Estimates, from a fitted model

Columns: ML-estimated a-axis length [nm]; ML-estimated formation enthalpy [eV per atom]; ML-estimated bulk modulus [GPa]; ML-estimated thermal conductivity k [W/m·K]; ML-estimated highest optical mode frequency [cm⁻¹]
Sr3Si4B10Ru29 (space group P4/nmm), 0.99 -0.29 246 11.3 620
Zr0.9Ti0.1CoSb (space group F-43m), 0.616 -0.77 134 11.9 270